A machine-learned model estimated all of the following values to approximate the stated functional; they are not calculations or measurements. Some random noise has been added.

For the vacancy-dopant cluster AlPV in diamond cubic Si (Fd-3m), the total association energy (energy released when the vacancy and all dopants come together, all species neutral) at the ML-HSE06 level of theory is 3.5 eV.
Property: stepwise interstitial binding energy; system: the Zr_i defect trapped by a monovacancy with four Te substituted in its first shell in Si (remark: all defects neutral); ML-HSE06 value: 0.5 eV.
System: N on Ge's site next to interstitial Pd in diamond-cubic Ge (Fd-3m); functional: ML-HSE06; binding energy (positive if they attract) (between neutral defects): 1.2 eV.
The ML-HSE06 binding energy of the complex (neutral pair from neutral constituents, > 0 is attractive) for a substitutional vanadium impurity at the Si site neighboring a substitutional Br impurity at the Si site in zinc-blende Si0.5Ge0.5 (alloy in an ordered configuration) is 1.1 eV.
At the ML-HSE06 level, the trap binding energy (last interstitial only, all species neutral, positive if trapped) for interstitial Ni added to a vacancy whose nearest neighbours include one Ga in diamond-cubic Ge (Fd-3m) is 3.3 eV.
For the binding energy (positive if they attract) (between neutral defects) for F_i–Ru_Si in zincblende SiGe (an ordered alloy), the ML-HSE06 value is 1.03 eV.
When the Bi_Ge–Bᵢ complex in α-germanium is treated with ML-HSE06, the binding energy of the complex for neutral defects (positive if bound) is 0.6 eV.
